Output of a DFT surrogate for possibly hypothetical materials.

Task: estimate the ML-HSE06 result for KC2N3 (P2_1/c) (remark: without LO-TO splitting).
Answer: highest Γ-point phonon frequency 2180 1/cm

Task: estimate the ML-r2SCAN+U result for NiTaAsO6 (P-31c) (remark: without LO-TO splitting).
Answer: highest Γ-point phonon frequency 785 1/cm

Task: estimate the ML-r2SCAN result for Y2CuN (Cmcm) (remark: without LO-TO splitting).
Answer: highest Γ-point phonon frequency 450 1/cm

Task: estimate the ML-r2SCAN+U result for Zn3Mn2O7 (Cmc2_1) (remark: without LO-TO splitting).
Answer: highest Γ-point phonon frequency 712 1/cm

Task: estimate the ML-r2SCAN result for SrAu2S2 (P-3m1) (remark: without LO-TO splitting).
Answer: highest Γ-point phonon frequency 297 1/cm

Q: What does ML-r2SCAN give for K6(AsF6)F6 (R-3) (remark: without LO-TO splitting)?
A: The highest Γ-point phonon frequency is 605 1/cm.

Task: estimate the ML-r2SCAN result for Zr3Ni4Bi4 (I-42m) (remark: without LO-TO splitting).
Answer: highest Γ-point phonon frequency 225 1/cm

Q: What does ML-r2SCAN0 give for CsPbF5 (Imma) (remark: without LO-TO splitting)?
A: The highest Γ-point phonon frequency is 578 1/cm.